Approximate values: calculated results with some random noise added.

Based on approximate HSE06 with spin–orbit coupling, the hole barrier from the first layer into the second for an Al0.875Ga0.125As0.9375Sb0.0625/AlGaAs (68.75% Al) heterostructure on a (110) GaAs substrate is estimated at 0.12 eV.
In this work, the valence offset (film less substrate) for R-3m Ge4As2Te7(0001) on R-3c LaAlO3(0001) at the approximate r²SCAN+rVV10 with HSE06 band edges level is 2.81 eV.
System: the (La(Al) + La(Al)) complex in α-Al2O3 (R-3c); functional: approximate PBE0; transition level above valence band (+1/0): about 1.34 eV.
Estimated binding energy (positive if they attract) (between neutral defects) for La on Sr's site next to a vacancy of O in tetragonal SrTiO3 (I4/mcm) (remark: sensitive to the host's soft mode; the perfect host can distort, which the reference lacks) (approximate hybrid DFT (HSE06)): -0.1 eV.
In the approximate r²SCAN+rVV10 description of monolayer MoSSe (Se side down) on Pd(111), the unrelaxed work of separation is 1.3 J/m².
Turning to the InAs–a-Si0.8Hf0.2O2 interface (remark: a learned potential made the glass; this method failed its lab check), the approximate r²SCAN with hybrid band edges electron barrier amounts to 5.23 eV.
The approximate hybrid DFT (HSE06) value of the binding energy (positive if they attract) (between neutral defects) for the (B(Ge) + N(Ge)) complex in Ge is about -0.23 eV.
The value we adopt for the approximate HSE06 with spin–orbit coupling hole barrier from the first layer into the second of InAs/In0.5625Al0.4375P0.375Sb0.625 on GaSb(001) is -0.16 eV.
The value we adopt for the approximate hybrid DFT (HSE06) transition level above valence band (0/-1) of F on O's site next to Ti on Hf's site in HfSiO4 (I41/amd) is 5.6 eV.
For N hopping between interstitial positions in Be1 O1 (P6_3mc, wurtzite, -1 charge state), the migration barrier (in all three dimensions) at the approximate DFT (r2SCAN) level of theory is 0.84 eV.
